Surrogate-model predictions for materials that may not exist:

ML-r2SCAN with HSE06 band edges run on VB₂/ZnO(0001) Schottky contact (remark: this method failed a lab check) finished: electron barrier height = -0.43 eV